According to ML-r2SCAN, Gd2Cu2As3O (P4/nmm) has a bulk modulus of 97 GPa.

At the ML-r2SCAN level, hexagonal Fe3AlSi2 (P6/mmm) shows a bulk modulus of 156 GPa.

According to ML-r2SCAN, orthorhombic Zr14In7Ga16CuPd2 (Imm2) has a bulk modulus of 112 GPa.

According to ML-r2SCAN, Ni3AuBi2 (P-3m1) has a bulk modulus of 102 GPa.

According to ML-r2SCAN+U, monoclinic NiPt2F8 (C2/m) has a bulk modulus of 60 GPa.

According to ML-r2SCAN, Fe2Ru7C5 (Pmm2) has a bulk modulus of 296 GPa.

According to ML-r2SCAN, orthorhombic La3Ni6Bi2SbN3 (Cmcm) has a bulk modulus of 109 GPa.

At the ML-r2SCAN+U level, triclinic CuNi2TeO6 (P1) shows a bulk modulus of 165 GPa.

According to ML-r2SCAN+rVV10, Ca2Ni4As3P (P-4m2) has a bulk modulus of 116 GPa.

At the ML-r2SCAN level, trigonal Sr12Al3Fe2C6N15 (P3221) shows a bulk modulus of 73 GPa.

According to ML-r2SCAN, trigonal YAlIrO6 (P-31c) has a bulk modulus of 165 GPa.

According to ML-r2SCAN, orthorhombic BaSn2F11 (P212121) has a bulk modulus of 28.5 GPa.

According to ML-r2SCAN, tetragonal Ga3SnBi2Ru12Au6 (P42/mmc) has a bulk modulus of 188 GPa.

According to ML-PBEsol, Pt2AuGe4 (C2/m) has a bulk modulus of 126 GPa.

According to ML-r2SCAN, cubic LaHfRh2 (Fm-3m) has a bulk modulus of 127 GPa.

At the ML-r2SCAN level, tetragonal Ca2Ni6Sb5 (I4/mmm) shows a bulk modulus of 89 GPa.